# Estimates from a network trained on simulations (not first-principles results)

We ran ML-r²SCAN on CaNi2Al3 in No. 191 and found that its second-order elastic constant C12 is 60 GPa.

When Mn2Ge3As6Se16S in P2 is calculated with ML-r2SCAN+rVV10 and HSE06, the second-order elastic constant C66 is 14.9 GPa.

We ran ML-r²SCAN on the (0 1 0) surface plane of SrV2O6 in No. 12 (from the bulk band edges) and found that its EA is 4.18 eV.

We ran ML-r²SCAN on La3Ru2Li in No. 123 and found that its bulk modulus is 50 GPa.